Output of a DFT surrogate for materials that may not exist

With ML-r²SCAN, we obtain for ScAu2Zn4 (P42/mnm) a solar absorptance of an opaque sample of 34.1 %.
Calculations on Cd vacancy in CdGeAs2 (I-42d) (in the growth that favours it most) with ML-r2SCAN+rVV10 with HSE06 band edges (remark: further charges may be stable) yield a charge-state 0 formation energy (EF at the VB maximum) of 1.85 eV.